Machine-learning estimates for possibly hypothetical materials:

compound	method	remark	electron barrier height [eV]
ErAs/Ga2AsSb(001)	ML-r2SCAN with HSE06 band edges	this method failed a lab check; 4f levels left out	0.25
IrGa/ZnO(0001)	ML-r2SCAN with HSE06 band edges	this method failed a lab check	-0.06